Rough figures, taken from calculations and perturbed at random.

Method: approximate r²SCAN (VASP, relaxed); property: ΦBn shift; structure: sulfur incorporated interstitially in an amorphous Ti0.50(Si,Ge)0.50 film contacting Si0.5Ge0.5 (site 3 of sample 3, with 3 titanium, 3 germanium and 1 silicon neighbors); value: about 0.19 eV.
The approximate r²SCAN (Ansatz, unrelaxed, k points: 2) data give the ΦBn shift for Ga substituting for Si on the film side of the interface between Si and amorphous Ti0.50Si0.50 (sample 6, site 1, coordinated by 2 Ti and 4 Si) as about 0.02 eV.
With the approximate r²SCAN (Ansatz, on VASP's structure) functional, the ΦBn shift for a substitutional gallium dopant at the a-Ti0.50(Si,Ge)0.50-on-Si0.5Ge0.5 contact (wide sample 7, atomic layer 2, Si site 1, neighbouring atoms: 2 Ge and 2 Si) works out to about 0.1 eV.
When Ga substituting for Si on the film side of the interface between Si and amorphous Ti0.50Si0.50 (sample 15, site 7, coordinated by 7 Ti and 1 Si) is treated with approximate r²SCAN (Ansatz, on VASP's structure), the ΦBn shift is 0.0 eV.
With the approximate HSE06+SOC functional, the ΦBn shift for Ga substituting for Si on the film side of the interface between Si and amorphous Ni0.50Si0.50 (sample 3, site 10, coordinated by 7 Ni and 2 Si) works out to 0.09 eV.
